{"formula": "Ru(0001)/1L-MoSSe (Se side down)", "xc": "ML-r2SCAN+rVV10", "unrelaxed work of separation W_sep [J/m2]": 1.45}
{"formula": "Ta2Se/1L-WSi2N4", "xc": "ML-r2SCAN+rVV10", "unrelaxed work of separation W_sep [J/m2]": 0.35}